Surrogate-model predictions

ML-r2SCAN+rVV10 run on orthorhombic Cu2SnTe3(101)/orthorhombic Cu2CdGeS4(010) stack (remark: this method failed a lab check: work of separation) finished: W_sep = 0.58 J m-2